1. Au–Y–Zr–Si glass (63 at.% Au, 15 at.% Y, 8 at.% Zr and 14 at.% Si): ML-r²SCAN (remark: a learned potential made the glass; the modulus is about 15% above a fully relaxed glass's) elastic modulus (E) 79 GPa
2. Au1 Bi1 Ca1 Sr1 (space group P4/nmm, #129), (100) facet: ML-r²SCAN specific surface energy 0.6 J/m2
3. ordered In1.5Ga0.5O3 (space group Ia-3, #206), Na at an interstitial site (Na_i): an ML model of the study of a defect (r2SCAN, against HSE06's band edges) (remark: further charges may be stable) mid-gap defect formation energy in the most favourable chemical-potential limit 0.9 eV
4. YP2 (space group Pna21), N on P's site: an ML model of the study of a defect (r2SCAN, against HSE06's band edges) (remark: further charges may be stable) mid-gap defect formation energy in the most favourable chemical-potential limit 1.9 eV